Estimated by a model fitted to DFT

half-Heusler DyNiSb(110) on top of orthorhombic Sb2S3(100) by ML-r2SCAN+rVV10 => work of separation 1.2 J/m²